Surrogate-model predictions

[ML-estimated HSE06] 2H-MoS2 [P63/mmc], Ca on Mo's site next to Zn on Mo's site (remark: shallow levels aren't counted): triple acceptor level (2−/3−) below Ec = 0.32 eV
[ML-estimated HSE06] sapphire (Al2O3), complex formed by a Hf substitutional on Al and a Li substitutional on Al (remark: shallow levels aren't counted): double donor level (2+/+) below Ec = 7.85 eV
[estimated HSE06] polar orthorhombic HfO2 [#29], complex formed by a Li substitutional on Hf and a Ta substitutional on Hf (remark: shallow levels aren't counted): transition level (3−/4−) below Ec = 0.42 eV
[ML-predicted HSE06] Si2N2O [Cmc21], Zn on Si's site next to interstitial Mn (remark: shallow levels aren't counted): acceptor level (0/−) below Ec = 3.74 eV
[estimated HSE06] B1 MgO, complex formed by a P substitutional on O and a Sn substitutional on Mg (remark: shallow levels aren't counted): double donor level (2+/+) below Ec = 5.07 eV
[estimated HSE06] wurtzite GaN [#186], complex formed by a Hf substitutional on Ga and a Ga interstitial (remark: shallow levels aren't counted): transition level (2+/0) below Ec = 0.37 eV
[surrogate HSE06] monoclinic Ga2O3, complex formed by a Li substitutional on Ga and a Mn substitutional on Ga (remark: shallow levels aren't counted): double donor level (2+/+) below Ec = 3.47 eV
[estimated HSE06] monoclinic ordered Hf0.5Zr0.5O2 [#7], complex formed by an O-on-Zr antisite defect and a Zn substitutional on Zr, alloy with ordered site occupancy (remark: shallow levels aren't counted): double donor level (2+/+) below Ec = 4.65 eV
[ML-predicted HSE06] monoclinic O2Zr, complex formed by a Sn substitutional on Zr and a missing O atom (remark: shallow levels aren't counted): transition level (0/2−) below Ec = 0.6 eV
[surrogate HSE06] 4H-CSi [#186], complex formed by a Cl substitutional on C and a N substitutional on C (remark: shallow levels aren't counted): triple donor level (3+/2+) below Ec = 1.57 eV
[ML-estimated HSE06] monoclinic GaInO4Zn [#10], complex formed by a Mn substitutional on Ga and interstitial K, alloy with ordered site occupancy (remark: shallow levels aren't counted): double donor level (2+/+) below Ec = 2.22 eV
[estimated HSE06] zinc-blende ZnSe [F-43m], Mo on Zn's site next to a vacancy of Zn (remark: shallow levels aren't counted): double acceptor level (−/2−) below Ec = 0.39 eV